formula & space group & case & theory & remark & result \\
\hline
NbSeCl3 & No. 13 & H interstitial defect (H_i), optimal growth conditions for forming the defect & ML-r2SCAN+rVV10 with HSE06 band edges & further charges may be stable & formation energy with Fermi level in mid gap 1.7 eV \\
amorphous Ge40Te42S18 & - & - & ML-r2SCAN+rVV10 & a learned potential made the glass & Young's modulus 25 GPa \\
monolayer BiOBr on 1T-TaSe2 & - & - & ML-r2SCAN+rVV10 & - & unrelaxed work of separation 0.2 J/m² \\
Nb0.8Ba0.2O2.2 on top of 4H-SiC & - & - & ML-r2SCAN with hybrid band edges & a learned potential made the glass; this method failed a lab check & electron barrier -0.2 eV \\
RhRuTaO6 & P42nm & interstitial Pd, in the growth that favours it most & ML-r2SCAN with HSE06 band edges & further charges may be stable & formation energy with Fermi level in mid gap 3.9 eV \\
Sr-La-Zn-Cu compound Sr3La4Zn6Cu11 & No. 31 & - & ML-r²SCAN & - & bulk modulus 60 GPa \\
Ca2SiTe2S2 & No. 11 & - & ML-r2SCAN+rVV10 & - & mean electron mass 0.5 m_e \\
Zn4La2Si3SbAs7 & No. 146 & - & ML-r2SCAN+rVV10 & without LO-TO splitting & top optical phonon 406 cm-1 \\
CoNiGe4 (cobalt nickel germanide) & No. 148 & (0001) face & ML-r²SCAN & - & work function 4.6 eV \\
AgCd/ZrO2 interface & - & - & ML-r²SCAN & a learned potential made the glass & unrelaxed work of separation 0.6 J/m² \\
Nb(110) [Im-3m] on a CuAlTe2(001) [I-42d] substrate & - & - & ML-r2SCAN+rVV10 with HSE06 band edges & this method failed a lab check & electron barrier 1.6 eV \\
ZrReSi & Pnma & (100) surface & ML-r²SCAN & - & surface energy 2.7 J/m2 \\
amorphous Fe-Ni-Y (25 at.% Ni and 18 at.% Y, balance Fe) & - & - & ML-r²SCAN & a learned potential made the glass & density 7.0 g/cm³ \\
Mo2Tl4Se7S & No. 14 & - & ML-HSE06+D3 & - & static permittivity 17 \\
interface of GaAs with Al0.4375In0.5625As, strained to GaP (001) & - & - & ML-HSE06 with spin–orbit coupling & this method failed a lab check & hole barrier from the first layer into the second 0.1 eV \\
Dy-Ru-Ba compound Dy5Ru2Ba & No. 140 & - & ML-r²SCAN & 4f levels left out & estimated band gap 0.0 eV \\
MgEr/CdZnTe2(110) metal-semiconductor junction & - & - & ML-r2SCAN with HSE06 band edges & this method failed a lab check; 4f levels left out & electron barrier 0.2 eV \\
CsSr4YAs4 (cesium strontium yttrium arsenide) & No. 156 & (0001) face & ML-r²SCAN & - & ionization energy 1.8 eV \\
Ba-Ir-Au compound Ba2IrAu & No. 11 & (001) face & an ML model of the study of adsorption in HSE06 (starting from r2SCAN's structures) & - & adsorption energy of S by HSE06 -2.3 eV \\
Sc-Ni-Zn compound Sc6Ni7Zn16 & No. 225 & migration of the Zn interstitial, path: the easiest & ML-r2SCAN on a learned potential's paths & - & migration barrier 0.7 eV \\
YInO3/Y0.5Bi0.5Ga0.75Lu0.25O3 on PrScO3(001) & - & - & an ML model of a dielectric-dependent hybrid with spin–orbit coupling & this method failed a lab check & hole barrier from the first layer into the second -0.7 eV \\
ZrIr3/ZnO(000-1) metal-semiconductor junction & - & - & ML-r2SCAN with HSE06 band edges & this method failed a lab check & electron barrier 0.2 eV \\
SrBi2Ta2O9(100) [Cmc21]/SrCaSn(100) [Pnma] heterojunction & - & - & ML-r2SCAN+rVV10 with HSE06 band edges & - & valence offset (film less substrate) -3.2 eV \\
PdSe bilayer & - & - & ML-r2SCAN+rVV10 & this method failed a lab check & work of separation 0.57 J/m² \\